Estimates, from a fitted model

Parameter used for Ba3GeH3F5 — ML-estimated C_44: 19.7 GPa